A fitted model's guesses for materials that may not exist (not first-principles results).

With ML-r2SCAN+rVV10, we obtain for a LaBO3(100) (Pnma)/Ni3C(10-14) (R-3c) stack (remark: this method failed a lab check) a work of separation of 1.75 J/m². Calculations on Imm2 Cu2GeTe3(121) on P42/nmc ZrO2(100) with ML-r2SCAN+rVV10 (remark: this method failed a lab check) yield a work of separation of 0.73 J/m².